Estimated by a model fitted to DFT

Formula  Case  Functional  Migration barrier [eV]
3C-SiC  arsenic diffusing interstitially, q=+3  estimated r²SCAN  3.3